Estimated by a model fitted to DFT

Calculations on B at a site normally held by La as a nearest neighbour of C substituting for O in hexagonal La2O3 (P-3m1) with surrogate HSE06 (remark: shallow levels aren't counted) yield a transition level above valence band (+4/+2) of 2.98 eV.
Calculations on Te_i in the 0 charge state in In2O3 (Ia-3) (bixbyite) with ML-r2SCAN yield a migration energy of 1.25 eV.
Calculations on Ge on Zr's site next to interstitial Ni in monoclinic ZrO2 with surrogate HSE06 yield an energy gain upon Ge_Zr(0) + Ni_i(+3) → Ge_Zr–Ni_i(+3) of 0.73 eV.
With ML-predicted HSE06, we obtain for Zr on the Ga site next to an extra, interstitial Fe atom in β-Ga2O3 (remark: shallow levels aren't counted) a thermodynamic +3/+2 level above the valence band of 1.72 eV.
Calculations on C on interstitial sites carrying total charge -2 in wurtzite ZnO with ML-estimated HSE06 yield a hopping barrier for long-range diffusion of 1.61 eV.
Calculations on Pd migration by the interstitial mechanism in Y3Al5O12 (Ia-3d) (garnet, charge 0) with estimated r2SCAN yield a rate-limiting migration barrier of 0.57 eV.
Calculations on Sn in place of one B atom beside C replacing a N atom in bulk hexagonal BN with ML-HSE06 yield a binding energy of the neutral pair of 3.49 eV.
Calculations on S at a site normally held by O as a nearest neighbour of S occupying one O site in rutile SnO2 with surrogate HSE06 yield a reaction energy gain for S_O(0) + S_O(0) → S_O–S_O(0) of 0.29 eV.
With ML-r2SCAN, we obtain for interstitial Ge diffusion in Cu2O (Pn-3m) (cuprite, charge 0) a migration enthalpy of 0.57 eV.
With ML-predicted HSE06, we obtain for Ge on Si's site next to Pt on Si's site in 4H-SiC a binding energy associated with Ge_Si(0) + Pt_Si(-2) → Ge_Si–Pt_Si(-2) of -0.09 eV.
Calculations on the Mg_In substitutional defect paired with one Ta atom in place of a host In atom at nearest-neighbour distance in crystalline InGaZnO4, with Ga and Zn ordered in rows with ML-HSE06 yield a pair binding energy for a Fermi level at mid-gap of 0.77 eV.
With surrogate HSE06, we obtain for As on N's site next to a vacancy of Al in wurtzite AlN a binding energy of the complex formed via As_N(+1) + v_Al(0) → As_N–v_Al(+1) of 5.39 eV.
Calculations on the K interstitial next to the Cr interstitial in 2H-MoS2 with ML-estimated HSE06 yield a binding energy (positive if they attract) (Cr_i(+1) + K_i(+1) → Cr_i–K_i(+2)) of -0.29 eV.
With estimated HSE06, we obtain for the Se_O-Y_Ti complex in anatase TiO2 (remark: shallow levels aren't counted) a position of the +3/+1 level above the VBM of 1.7 eV.
Calculations on B on Si's site next to interstitial vanadium (V, which isn't a vacancy) in diamond cubic Si (Fd-3m) with estimated hybrid DFT (HSE06) yield a binding energy of the complex (neutral pair from neutral constituents, positive = bound) of 1.54 eV.
With ML-HSE06, we obtain for a nearest-neighbor pair of a Li interstitial and Lu on the Hf site in polar orthorhombic HfO2 a binding energy (positive if they attract) (Lu_Hf(-1) + Li_i(+1) → Lu_Hf–Li_i(0)) of 0.28 eV.
Calculations on the Br_O-Lu_Al pair in α-Al2O3 (R-3c) with estimated HSE06 yield a binding energy (positive if they attract) (between neutral defects) of 0.56 eV.
Calculations on Sn replacing a Si atom paired with Sn replacing a Si atom in α-quartz SiO2 (P3221) with ML-predicted HSE06 yield a binding energy (positive if they attract) (Sn_Si(0) + Sn_Si(0) + h⁺ → Sn_Si–Sn_Si(+1)) of -0.09 eV.
With ML-predicted HSE06, we obtain for Ga on W's site next to Ti on W's site in bulk 2H-WS2 a binding energy for all-neutral constituents of 0.2 eV.
With ML-estimated HSE06, we obtain for a nearest-neighbor pair of a lithium atom at an interstitial site and a Ge_La substitution in rhombohedral LaAlO3 (R-3c) a pair binding energy (Ge_La(+1) + Li_i(+1) → Ge_La–Li_i(+2)) of 0.42 eV.
Calculations on the first-neighbour pair formed by the F-on-O substitution and a single Cd atom replacing Ge in rutile GeO2 with ML-HSE06 yield a charge-neutral pair binding energy of 4 eV.
With ML-r2SCAN, we obtain for Hf_Zn–V_Zn pair carrying total charge -2 in zinc-blende ZnS a diffusion barrier of 1.62 eV.
With ML-predicted HSE06, we obtain for Al migration by the vacancy mechanism in C (Fd-3m) (diamond-cubic, on C's site, paired with a vacancy of C, charge 0) a migration barrier of 8.77 eV.
Calculations on the Be_W substitutional defect in the first coordination shell of the Cl_Se substitutional defect in bulk 2H-WSe2 with ML-predicted HSE06 yield a binding energy (positive if they attract) (Be_W(-3) + Cl_Se(+1) → Be_W–Cl_Se(-2)) of 2.01 eV.
With ML-estimated HSE06, we obtain for a complex of Al in place of one Zn atom and a Sb_Zn substitution in zinc-blende ZnSe a binding energy of the pair in charge state +2 of -0.19 eV.
With ML-estimated HSE06, we obtain for the As_Zr-Li_Hf complex in Hf0.5Zr0.5O2 in hafnia's polar orthorhombic form, with Hf and Zr in alternate (001) planes a binding energy of the pair in charge state 0 of 0.82 eV.
With estimated r2SCAN, we obtain for Sb on interstitial sites [+5] in CaF2 (fluorite-type) a migration barrier of 3.09 eV.
Calculations on the Ga_i defect next to an extra Li atom between lattice sites in wurtzite GaN (P63mc) with estimated HSE06 yield an energy lowering upon pairing, Ga_i(+1) + Li_i(+1) → Ga_i–Li_i(+2) of -0.11 eV.
With ML-estimated HSE06, we obtain for the nearest-neighbour pair of the F_O substitutional defect and the Nb-on-Mg substitution in rock-salt MgO a binding energy associated with F_O(+1) + Nb_Mg(+3) → F_O–Nb_Mg(+4) of -1.53 eV.
Calculations on migration of interstitial Br in SnO (P4/nmm) (tetragonal, charge +1) with surrogate HSE06 yield a migration barrier of 0.74 eV.
With surrogate HSE06, we obtain for the Si_As-Cu_i complex in cubic GaAs a binding energy for Si_As(-1) + Cu_i(+1) → Si_As–Cu_i(0) of 0.55 eV.
Calculations on Si atom at an interstitial site with charge -2 in BAs (F-43m) (zinc-blende) with estimated r2SCAN yield a hopping barrier for long-range diffusion of 1.53 eV.